Machine-learning estimates, not calculations

crystal & case & functional & association energy for (Hf(Zr)–W(Zr))•• from Hf(Zr)× + W(Zr)•• (positive = bound) [eV] \\
\hline
m-ZrO2 & complex formed by W at the Zr position and Hf at the Zr position (W(Zr)–Hf(Zr)) & estimated HSE06 & 0.05 \\